| Compound | Symmetry | Functional | ρλ [×10⁻¹⁶ Ω m²] |
|---|---|---|---|
| Ni2SiP | Fmm2, No. 42 | ML-DFT (r2SCAN) | 13.7 |
| Sc6SrCa2 | P-62m, No. 189 | ML-DFT (r2SCAN) | 36.8 |